Estimates from a network trained on simulations for real and hypothetical materials:

[ML-r2SCAN+U shifted to the HSE06 gap] Na2NiO2 in P-3m1: ordinary refractive index at 589 nm = 1.9
[ML-r2SCAN shifted to the HSE06 gap] Li₂LuYF₈ in I4̄, #82: ordinary refractive index at 589 nm = 1.5
[ML-r2SCAN shifted to the HSE06 gap with spin–orbit coupling] Pb₂Sc₂Se₅ in P3̄m1, #164: ordinary refractive index at 589 nm = 4.2
[ML-r2SCAN+rVV10 shifted to the HSE06 gap] Cs4AgNaSb2 in P-6m2: ordinary refractive index at 589 nm = 3.2
[ML-r2SCAN+rVV10 shifted to the HSE06 gap] CoN2F2 in P-3m1: ordinary refractive index at 589 nm = 1.5
[ML-r2SCAN shifted to the HSE06 gap] CaBrF in P4/nmm, #129: ordinary refractive index at 589 nm = 1.8
[ML-r2SCAN shifted to the HSE06 gap] Lu₃DyS₆ in R3̄, #148: ordinary refractive index at 589 nm = 2.5
[ML-r2SCAN shifted to the HSE06 gap with spin–orbit coupling] Sm₂ZnPbO₆ in R3, #146: ordinary refractive index at 589 nm = 2.3
[ML-r2SCAN+U shifted to the HSE06 gap] TaTi₃V₂(PO₄)₆ in R3, #146: ordinary refractive index at 589 nm = 1.9
[ML-r2SCAN shifted to the HSE06 gap] LuAuO₂ in R3̄m, #166: ordinary refractive index at 589 nm = 2.5
[ML-r2SCAN shifted to the HSE06 gap] K3GdTa2O8 in P-3m1: ordinary refractive index at 589 nm = 1.7
[ML-r2SCAN+rVV10 shifted to the HSE06 gap] FrScSnCl₆ in P312, #149: ordinary refractive index at 589 nm = 1.9
[ML-r2SCAN+U shifted to the HSE06 gap] MgCoMn₃O₈ in R3̄m, #166: ordinary refractive index at 589 nm = 2.5
[ML-r2SCAN+U shifted to the HSE06 gap] SrCeVO₂Br₂ in I4mm, #107: ordinary refractive index at 589 nm = 2.0
[ML-r2SCAN+U shifted to the HSE06 gap] Ca6VI8 in I4/mmm: ordinary refractive index at 589 nm = 2.1
[ML-r2SCAN shifted to the HSE06 gap] K₃Sc₃ZrSe₈ in R3̄m, #166: ordinary refractive index at 589 nm = 3.0
[ML-r2SCAN shifted to the HSE06 gap] Sc2AlInS6 in R3: ordinary refractive index at 589 nm = 2.9
[ML-r2SCAN+rVV10 shifted to the HSE06 gap] K₃TlBr₄ in I4/mmm, #139: ordinary refractive index at 589 nm = 1.8
[ML-r2SCAN+U shifted to the HSE06 gap] SrV(CO3)2 in R3m: ordinary refractive index at 589 nm = 1.8
[ML-r2SCAN shifted to the HSE06 gap] Rb₂CuAgH₆ in I4/mmm, #139: ordinary refractive index at 589 nm = 2.5
[ML-r2SCAN shifted to the HSE06 gap] Zr3Ni4Sb2As2 in I-42m: ordinary refractive index at 589 nm = 5.0
[ML-r2SCAN+rVV10 shifted to the HSE06 gap] RbK₂H₃ in P4/ncc, #130: ordinary refractive index at 589 nm = 1.6
[ML-r2SCAN shifted to the HSE06 gap] K₂BaTm₂CO₇ in P6₃/mmc, #194: ordinary refractive index at 589 nm = 1.8
[ML-r2SCAN+U+rVV10 shifted to the HSE06 gap] Sn₃VI₈ in R3̄m, #166: ordinary refractive index at 589 nm = 2.7
[ML-r2SCAN+U shifted to the HSE06 gap] FeCrF6 in R-3: ordinary refractive index at 589 nm = 1.6
[ML-r2SCAN shifted to the HSE06 gap with spin–orbit coupling] La2CoGaO6 in R3: ordinary refractive index at 589 nm = 2.3
[ML-r2SCAN+U shifted to the HSE06 gap] SnZrZnO6 in P42nm: ordinary refractive index at 589 nm = 2.5
[ML-r2SCAN+rVV10 shifted to the HSE06 gap] RbCdSb in P6₃/mmc, #194: ordinary refractive index at 589 nm = 3.5
[ML-r2SCAN shifted to the HSE06 gap] LiTl(GdH₄)₂ in R3̄m, #166: ordinary refractive index at 589 nm = 2.8
[ML-r2SCAN shifted to the HSE06 gap with spin–orbit coupling] NaBi₂PaS₆ in R3, #146: ordinary refractive index at 589 nm = 3.5
[ML-r2SCAN shifted to the HSE06 gap] KZn₅SiAs₄P in R3̄m, #166: ordinary refractive index at 589 nm = 3.9
[ML-r2SCAN+U shifted to the HSE06 gap] RbPbAgF₆ in P3, #143: ordinary refractive index at 589 nm = 1.6